Output of a DFT surrogate:

[ML-r²SCAN] Y2CaMg in P4/mmm: lowest plasma frequency ω_p = 2.06 eV
[ML-r²SCAN] YZr2Mn3 in P4/mmm: lowest plasma frequency ω_p = 2.83 eV
[ML-r²SCAN] AlHgSb2 in I4/mmm: lowest plasma frequency ω_p = 4.35 eV
[ML-r²SCAN] YCuZnGe2 in I-4m2: lowest plasma frequency ω_p = 3.98 eV
[ML-r²SCAN] BaCu4Al8 in I4/mmm: lowest plasma frequency ω_p = 4.26 eV
[ML-r²SCAN] TiPtAl in P-62c: lowest plasma frequency ω_p = 1.02 eV
[ML-r²SCAN] FeNi6Rh in P-6m2: lowest plasma frequency ω_p = 4.91 eV
[ML-r²SCAN] BaAlB4 in P6/mmm: lowest plasma frequency ω_p = 2.37 eV
[ML-r²SCAN] YAg2Zn2 in C2/m: lowest plasma frequency ω_p = 4.37 eV
[ML-r²SCAN] Ca6Mg3Zr4Ga4Ag5 in R-3m: lowest plasma frequency ω_p = 1.43 eV
[ML-r²SCAN] Mg5Sn3 in Cmmm: lowest plasma frequency ω_p = 4.00 eV
[ML-r²SCAN] BaSr7Pd28PtRh15 in P4mm: lowest plasma frequency ω_p = 2.03 eV
[ML-r²SCAN] ScHf2Cu in Pmma: lowest plasma frequency ω_p = 2.34 eV
[ML-r²SCAN] SrLaPt2 in P-6m2: lowest plasma frequency ω_p = 3.35 eV
[ML-r²SCAN] O2Cu3Ag6 in Cmcm: lowest plasma frequency ω_p = 2.43 eV
[ML-r²SCAN] Ce2CuAu6 in Amm2: lowest plasma frequency ω_p = 2.61 eV